Throughout this document, values are a machine-learned model's estimates of what the named functional would produce, not calculations or measurements. Some random noise has been added.

Using estimated r2SCAN, we find that the relaxed separation work for the interface between Au(001) and GeO2(100) (rutile structure) containing 4.0 atoms/nm² of B (remark: not checked against measurements) is 0.6 J/m².
We report the estimated r2SCAN relaxed work of adhesion for TiN(001)/tungsten carbide-type TaN(10-10) with 7.1e14 atoms/cm² of Cr between film and substrate (remark: not checked against measurements) as about 2.3 J/m2.
Our estimated r2SCAN+rVV10 estimate of the relaxed work of separation (impurity left on the energetically preferred surface) for an interface holding a sheet density of 8.0e14 S atoms per cm² between Ce(001) and Ta2C(01-12) (anti-CdI2 structure) (remark: this method has passed no lab check, and failed one on pairs that react) is 2.56 J/m2.
For the relaxed adhesion energy (work per area to split the interface, minimized over which surface keeps the impurity) of the Ir(111)/YF3(111) (β-YF3 structure) junction incorporating 6.7 atoms of O per square nanometre (remark: this method failed a lab check: a work of adhesion's change between two substrates), estimated r2SCAN+rVV10 yields 0.42 J/m2.
Property: segregation energy (dopant energy at the best interface site minus that inside the semiconductor); system: a single Li interstitial at the plane of contact between Pb and Si(001) (remark: an idealized interface); estimated r2SCAN value: about -0.8 eV.
The short answer is that the estimated HSE06 pairwise binding energy for Al at a site normally held by Ge directly beside an empty Ge lattice site in SiGe, ordered as zinc blende (the real alloy is random) (remark: all defects neutral) is 1.1 eV.
If you need the relaxed work of separation (cost per unit area of detaching the film, with the impurity on the more favourable face) for TiAl-ended Ti3AlC(001) (antiperovskite structure) coated with K(110), with 7.2 atoms/nm² of O at the boundary (remark: this method has passed no lab check, and failed one on pairs that react), estimated r2SCAN+rVV10 gives about 0.6 J/m2.
